Machine-learning estimates, not calculations

formula  space group  case  theory  remark  result
wurtzite GaN  P63mc  Y_Ga substitution beside carbon in place of one nitrogen atom  ML-estimated HSE06  shallow levels aren't counted  thermodynamic +5/+3 level above the valence band 0.03 eV
rutile GeO2  -  interstitial C immediately neighbouring the Mo_Ge substitutional defect  ML-HSE06  shallow levels aren't counted  transition level above valence band (+6/+4) 0.59 eV
α-Al2O3  R-3c  In_Al-Cu_i complex  ML-estimated HSE06  shallow levels aren't counted  transition level for +3/+2 relative to the VBM 0.78 eV
C  Fd-3m  Zr_C substitution paired with an extra, interstitial chromium atom  ML-predicted HSE06  shallow levels aren't counted  thermodynamic charge transition level (+1/0) from the valence band 3.52 eV